Neural-network predictions (not simulated directly)

β-Al0.5In0.25Ga1.25O3/β-Al1.25In0.5Ga0.25O3 (substrate: β-Al0.75Ga1.25O3(010)) was studied in an ML model of a dielectric-dependent hybrid with spin–orbit coupling (remark: this method failed a lab check), where its hole barrier from the first layer into the second equals 0.24 eV.
Within an ML model of a dielectric-dependent hybrid with spin–orbit coupling, β-Al1.25Ga0.75O3/β-Al0.5Ga1.5O3 (substrate: β-AlIn0.5Ga0.5O3(010)) (remark: this method failed a lab check) is found to have a hole barrier from the first layer into the second of -0.15 eV.